ML-DFT (r2SCAN) predicts that Ag2 Sc1 Zr1 (space group P4mm, no. 99) has a formation energy per atom of -0.13 eV/atom.